A fitted model's guesses for materials that may not exist (not calculations):

Q: What does ML-r²SCAN+U give for Ba8Zr3Ni10GeF50 [P1]?
A: The elastic shear modulus is 29 GPa.

Task: estimate the ML-GGA-PBEsol result for a (01-15)-oriented InHf6N4 surface [R-3m].
Answer: workfunction 3.5 eV

Q: What does ML-r²SCAN give for Ti5VCrSb [Pmm2]?
A: The formation energy from the elements is -0.1 eV atom⁻¹.

Task: estimate the ML-r²SCAN result for the Fe–O antisite pair in Fe2GeO5 [Pnma] (charge: 0).
Answer: energy cost of swapping two nearby atoms 6.9 eV

Q: What does ML-r²SCAN give for Y6IrO12 [R-3]?
A: The clamped-ion dielectric permittivity ε(∞) is 5.2.

Q: What does ML-PBEsol with spin–orbit coupling give for trinickel aluminide (Ni3Al) [Pm-3m]?
A: The intrinsic resistivity at 300 K is 11 micro-ohm cm.

Task: estimate the ML-r²SCAN result for the (201) surface of Nb12PdSn3 [Fm-3].
Answer: surface energy σ 2.1 J m-2

Task: estimate the ML-r²SCAN result for a (100)-oriented Na2WTe4 surface [Fd-3m].
Answer: ionisation energy 5.2 eV